Formula	Method	Remark	Predicted Tauc gap [eV]
a-Si27.3Ge7.4Ba6.6O24.1N34.6	ML-r2SCAN with HSE06's shift	a learned potential made the glass; this method failed a lab check	4.24
amorphous Si55Sr39C6 oxynitride with 44% N	ML-r2SCAN with HSE06's shift	a learned potential made the glass; this method failed a lab check	4.57
amorphous Ge47Sb12Se41	ML-r2SCAN with HSE06's shift	a learned potential made the glass; this method failed a lab check	0.59
amorphous Ta77Ba17Bi6 oxide	ML-r2SCAN with HSE06's shift	a learned potential made the glass; this method failed a lab check	4.63
a-Si34.3Al1.8O49.2N14.7	ML-r2SCAN with HSE06's shift	a learned potential made the glass; this method failed a lab check	5.79
amorphous germanium-antimony-tellurium (43 at.% Ge, 24 at.% Sb and 33 at.% Te)	ML-r2SCAN with HSE06's shift	a learned potential made the glass; this method failed a lab check	0.30
amorphous germanium-antimony-selenium (46 at.% Ge, 18 at.% Sb and 36 at.% Se)	ML-r2SCAN with HSE06's shift	a learned potential made the glass; this method failed a lab check	0.49
amorphous tantalum-indium-silicon-antimony (17 at.% Ta, 13 at.% In, 42 at.% Si and 28 at.% Sb)	ML-r2SCAN with HSE06's shift	a learned potential made the glass; this method failed a lab check	1.12
amorphous gallium-tin-selenium (31 at.% Ga, 23 at.% Sn and 46 at.% Se)	ML-r2SCAN with HSE06's shift	a learned potential made the glass; this method failed a lab check	0.88
amorphous Ta61Ba39 oxide	ML-r2SCAN with HSE06's shift	a learned potential made the glass; this method failed a lab check	5.15
amorphous germanium-arsenic-antimony-sulfur (43 at.% Ge, 12 at.% As, 5 at.% Sb and 40 at.% S)	ML-r2SCAN with HSE06's shift	a learned potential made the glass; this method failed a lab check	0.79
amorphous B50La27Zr23 oxynitride with 49% N	ML-r2SCAN with HSE06's shift	a learned potential made the glass; this method failed a lab check	3.60
a-Hf25La7.6Si5.3O42.2N19.9	ML-r2SCAN with HSE06's shift	a learned potential made the glass; this method failed a lab check	3.77
amorphous germanium-silicon-selenium (4 at.% Ge, 25 at.% Si and 71 at.% Se)	ML-r2SCAN with HSE06's shift	a learned potential made the glass; this method failed a lab check	2.10
amorphous As41Te59	ML-r2SCAN with HSE06's shift	a learned potential made the glass; this method failed a lab check	0.67
amorphous bismuth-arsenic-sulfur (4 at.% Bi, 32 at.% As and 64 at.% S)	ML-r2SCAN with HSE06's shift	a learned potential made the glass; this method failed a lab check	2.06
amorphous Mo5Se72S23	ML-r2SCAN with HSE06's shift	a learned potential made the glass; this method failed a lab check	1.50
amorphous germanium-selenium-sulfur (32 at.% Ge, 41 at.% Se and 27 at.% S)	ML-r2SCAN with HSE06's shift	a learned potential made the glass; this method failed a lab check	1.77
amorphous germanium-tellurium-selenium-sulfur (23 at.% Ge, 8 at.% Te, 44 at.% Se and 25 at.% S)	ML-r2SCAN with HSE06's shift	a learned potential made the glass; this method failed a lab check	1.70
melt-quenched amorphous 96HfO2·4GeO2	ML-r2SCAN with HSE06's shift	a learned potential made the glass; this method failed a lab check	5.42
amorphous Si oxynitride with 7% N	ML-r2SCAN with HSE06's shift	a learned potential made the glass; this method failed a lab check	6.93
amorphous silver-silicon-selenium (3 at.% Ag, 72 at.% Si and 25 at.% Se)	ML-r2SCAN with HSE06's shift	a learned potential made the glass; this method failed a lab check	1.21
amorphous Ta68Ti25Ca7 oxide	ML-r2SCAN with HSE06's shift	a learned potential made the glass; this method failed a lab check	4.39
amorphous titanium-indium-selenium (25 at.% Ti, 10 at.% In and 65 at.% Se)	ML-r2SCAN with HSE06's shift	a learned potential made the glass; this method failed a lab check	1.64